Rough figures, taken from calculations and perturbed at random.

We report the approximate HSE06 metastable (3+/4+) transition level below the conduction band for a N<sub>O</sub> center in m-ZrO<sub>2</sub> as about 3.86 eV.
For the Vac<sub>As</sub>-C<sub>As</sub> associate in AlAs, the approximate HSE06 metastable (+/2+) double donor level below the conduction band is 1.41 eV.
The approximate HSE06 metastable (2-/-) double acceptor level below the conduction band for F on O's site next to interstitial H in HfO2 (Pca21) is 0.97 eV.
Estimated metastable (4-/3-) transition level below the conduction band for the Sr<sub>Hf</sub>-Ba<sub>Hf</sub> associate in m-HfO<sub>2</sub> (approximate HSE06): 4.01 eV.
The metastable (0/+) donor level below the conduction band that approximate HSE06 assigns to the Ge<sub>Al</sub>-Ge<sub>Al</sub> associate in sapphire (Al<sub>2</sub>O<sub>3</sub>) is 3.43 eV.
Method: approximate HSE06; property: metastable (2+/3+) triple donor level below the conduction band; structure: the Vac<sub>O</sub>-C<sub>O</sub> associate in monoclinic ZrO<sub>2</sub>; value: 2.35 eV.
Checked the approximate HSE06 metastable (6-/5-) transition level below the conduction band for the P<sub>Si</sub>-F<sub>O</sub> associate in HfSiO<sub>4</sub> (I4<sub>1</sub>/amd) (remark: some electrons of F_O–P_Si(-6) may be the host's own; F_O–P_Si(-6) may not be converged; the host may rearrange around F_O–P_Si(-6)) and got 1.0 eV.
For the metastable (-/0) acceptor level below the conduction band of the La<sub>Al</sub>-Cl<sub>O</sub> associate in alpha-Al<sub>2</sub>O<sub>3</sub> (R-3c) (remark: Cl_O–La_Al(-1) has rearranged away from the named sites; the host may rearrange around Cl_O–La_Al(-1)), approximate HSE06 yields about 1.20 eV.
Here the metastable (0/+) donor level below the conduction band for O on C's site next to Si on C's site in 4H-SiC (P63mc) is given by approximate HSE06 as about 1.78 eV.
As for the N<sub>B</sub>-Al<sub>B</sub> associate in hexagonal BN, the metastable (-/0) acceptor level below the conduction band with approximate HSE06 comes out at about 0.42 eV.
System: the Y<sub>Hf</sub>-Ba<sub>Hf</sub> associate in monoclinic HfO<sub>2</sub>; functional: approximate HSE06; metastable (3-/2-) triple acceptor level below the conduction band: about 3.96 eV.
For reference, the approximate HSE06 metastable (2-/-) double acceptor level below the conduction band for the La<sub>Hf</sub>-Al<sub>Hf</sub> associate in HfO<sub>2</sub> (Pca2<sub>1</sub>) is about 4.3 eV.
System: the N<sub>O</sub>-C<sub>O</sub> associate in monoclinic ZrO<sub>2</sub> (remark: C_O–N_O(+7) may not be converged; a level of C_O–N_O may be missing); functional: approximate HSE06; metastable (6+/7+) transition level below the conduction band: 3.44 eV.
Approximate HSE06 | the Ga<sub>i</sub>-Al<sub>Ga</sub> associate in GaN (remark: the host may rearrange around Al_Ga–Ga_i(+1)) | metastable (+/2+) double donor level below the conduction band | 1.3 eV
In the approximate HSE06 description of C on O's site next to Ti on Zr's site in monoclinic ZrO2 (P21/c), the metastable (0/+) donor level below the conduction band is about 1.8 eV.
Note that the approximate HSE06 metastable (+/2+) double donor level below the conduction band for the H<sub>i</sub>-Si<sub>Ga</sub> associate in GaP is about 0.98 eV.
Approximate HSE06 puts the metastable (2-/-) double acceptor level below the conduction band for the Vac<sub>Zn</sub>-Vac<sub>S</sub> associate in zinc-blende ZnS at about 1.76 eV.
